Surrogate-model predictions

ML-r²SCAN+rVV10 predicts that hexagonal YCu5 (11-21) on a fcc Co (111) substrate has a work of separation of 3.33 J/m2.

ML-r²SCAN+rVV10 predicts that orthorhombic V3B4 (001) on an orthorhombic SiSe2 (010) substrate (remark: this method failed a lab check: work of separation) has a work of separation of 2.5 J/m2.

ML-r²SCAN+rVV10 gives hexagonal Ti2AlC (0001) on a tetragonal Nb3B2 (111) substrate a work of separation of 4.67 J/m2.

ML-r²SCAN+rVV10 gives cubic YH2 (111) on a rhombohedral PtTe (0001) substrate a work of separation of 1.12 J/m2.